# Values estimated by a neural network for known or invented materials

Compound  Space group  Case  Method  Remark  Result
Al3Sb  Pm-3n  Al and Sb on each other's sites, charge: 0  ML-r²SCAN  -  site-exchange energy for two neighboring atoms 0.67 eV
Ba6Sr2Zr19MnTe6O39  P4mm  single Mn ↔ Zr site swap, charge: 0  ML-r²SCAN  -  site-exchange energy for two neighboring atoms 1.31 eV
MgWO3F2  C2/m  -  ML-r²SCANh  -  E_form -2.91 eV per atom
MgF2 (100) covered by YBO3 (100)  -  -  ML-r²SCAN+rVV10 with HSE06 band edges  -  barrier height for holes going from the film to the substrate 2.92 eV
ErVO3  Pnma  -  ML-r²SCAN+U  without LO-TO splitting  top zone-centre optical mode 676 1/cm
LiMgSb  Pnma  -  ML-r²SCANh  -  electronic dielectric constant 8.9
Li2Rh5InGa2  P4/mbm  -  ML-r²SCAN  -  estimated band gap 0.00 eV
Ti2AuC3  Amm2  (110) slab  ML-r²SCAN  -  electron work function 4.43 eV
Tl2Al2W3MoO16  P3m1  Mn dopant on an Al site, in the growth environment that most promotes this defect  ML-r²SCAN with HSE06 band edges  further charges may be stable  defect formation energy at mid-gap 0.30 eV
Zr5CuZn3  I4mm  -  ML-r²SCAN  -  intraband plasma frequency 2.78 eV
amorphous SiO2/HfO2 stack with an oxide layer whose cations are 75% europium and 25% vanadium  -  -  ML-r²SCAN  a learned potential made the glass; this method failed a lab check; the HfO2 is largely crystalline  ΔVt -0.337 V
NiInAlO4  R3m  (11-20) slab, from the bulk band edges  ML-r²SCAN  -  valence band maximum below the vacuum level 5.46 eV
Cd0.625Mg0.375S0.4375Se0.5625/AlxGa1−xAs (x = 0.375) heterostructure (substrate: InP(001))  -  -  ML-HSE06 with spin–orbit coupling  this method failed a lab check  barrier height for holes going from the first layer to the second layer -1.32 eV
Ba5As2PO  P312  -  ML-HSE06  -  estimated band gap 0.65 eV
PtGe  P63/mmc  (21-30) surface  ML-r²SCAN  -  electron work function 4.80 eV
AgZnSeBr  Pca21  -  ML-r²SCAN+rVV10  -  effective mass of holes 1.19 m_e
epsilon-Fe3N  -  neutral Fe vacancy, under iron-rich conditions  ML-r²SCAN  -  defect formation enthalpy ΔHf 0.79 eV
Zn4S3Cl2  Pmn2_1  -  ML-r²SCAN+rVV10  -  conduction-band effective mass 0.29 m_e
Si0.71Al0.29O0.655N0.8 glass  -  -  ML-r²SCAN+rVV10  a learned potential made the glass  modulus of elasticity 183 GPa
CaTi2O4 (001)/Ge (110) stack  -  -  ML-r²SCAN+rVV10  this method failed a lab check  W_sep 1.63 J/m^2
BaCaNiWO6  Pc  -  ML-r²SCAN+U  without LO-TO splitting  top zone-centre optical mode 838 1/cm
Ni4Zn3Sn  I4/mmm  (103) slab  ML-r²SCAN  -  surface formation energy 1.49 J/m^2
C22H26CdN4O6  C2  -  ML-r²SCAN+U and HSE06  -  static εr 4.00
Cu3AsO6  P-1  -  ML-HSE06  -  estimated band gap 1.83 eV
amorphous Hf0.8Sr0.2O1.54N0.17 on 4H-SiC  -  -  ML-r²SCAN with hybrid band edges  a learned potential made the glass; this method failed a lab check  electron injection barrier 0.61 eV
InxAl1−xN (x = 0.25)/InxGa1−xN (x = 0.1875) heterostructure (substrate: Al0.1875Ga0.8125N(10−10))  -  -  ML-HSE06 with spin–orbit coupling  this method failed a lab check  barrier height for holes going from the first layer to the second layer -0.43 eV
Zr3Sn7O20  Cmmm  Ir on Sn's site  ML-r²SCAN with HSE06 band edges  further charges may be stable  ε(+1/0) − Ev 1.68 eV
MoSeS  P-6m2  single S ↔ Se site swap, charge: 0  ML-r²SCAN+rVV10  -  site-exchange energy for two neighboring atoms -0.16 eV
Ti0.8Al0.2O0.97N0.62 glass  -  -  ML-r²SCAN with HSE06's shift  a learned potential made the glass; this method failed a lab check  estimated optical band gap Eg from the Tauc plot 3.12 eV
Fm-3m Cu(111) on Fm-3m SrO(100)  -  -  ML-r²SCAN+rVV10 with HSE06 band edges  this method failed a lab check  Schottky barrier height for electrons 2.27 eV
Ba2LaZn2FeF14  P2/c  T = 300 K  ML-r²SCAN+U  -  κ_lat without phonon-isotope scattering 1.15 W/m-K
AuCu5O4  I4/m  -  ML-r²SCAN  -  E_form -0.51 eV per atom